- 1L-Bi2Te3/Cd(10-10): ML-r2SCAN+rVV10 with HSE06 band edges (remark: this method failed a lab check) electron barrier -0.74 eV
- 1L-WSe2/TaS2: ML-r2SCAN+rVV10 with HSE06 band edges (remark: this method failed a lab check) electron barrier 1.94 eV
- 1L-MoSi2N4/Re(10-10): ML-r2SCAN+rVV10 with HSE06 band edges (remark: this method failed a lab check) electron barrier 0.23 eV
- 1L-ZrS2/Sb(01-12): ML-r2SCAN+rVV10 with HSE06 band edges (remark: this method failed a lab check) electron barrier 0.27 eV
- 1L-arsenene/Pt(111): ML-r2SCAN+rVV10 with HSE06 band edges (remark: this method failed a lab check) electron barrier 0.91 eV
- 1L-WS2/Sc(0001): ML-r2SCAN+rVV10 with HSE06 band edges (remark: this method failed a lab check) electron barrier 0.62 eV
- monolayer PtS2 on 1T-TaSe2: ML-r2SCAN+rVV10 with HSE06 band edges (remark: this method failed a lab check) electron barrier 0.77 eV
- 1L-arsenene/Ag(111): ML-r2SCAN+rVV10 with HSE06 band edges (remark: this method failed a lab check) electron barrier 0.52 eV
- 1L-HfSe2/Al(100): ML-r2SCAN+rVV10 with HSE06 band edges (remark: this method failed a lab check) electron barrier 0.26 eV
- 1L-HfSe2/Nb2CS2: ML-r2SCAN+rVV10 with HSE06 band edges (remark: this method failed a lab check) electron barrier 0.88 eV
- monolayer PtS2 on RhTe2: ML-r2SCAN+rVV10 with HSE06 band edges (remark: this method failed a lab check) electron barrier 0.88 eV
- 1L-WS2/Mo(110): ML-r2SCAN+rVV10 with HSE06 band edges (remark: this method failed a lab check) electron barrier 0.75 eV
- 1L-ZrS3/Ru(11-20): ML-r2SCAN+rVV10 with HSE06 band edges (remark: this method failed a lab check) electron barrier 0.15 eV
- 1L-InSe/Mo(110): ML-r2SCAN+rVV10 with HSE06 band edges (remark: this method failed a lab check) electron barrier 1.00 eV
- 1L-SnS2/Pd(111): ML-r2SCAN+rVV10 with HSE06 band edges (remark: this method failed a lab check) electron barrier 0.38 eV
- 1L-Bi2Se3/ZrN(100): ML-r2SCAN+rVV10 with HSE06 band edges (remark: this method failed a lab check) electron barrier -0.89 eV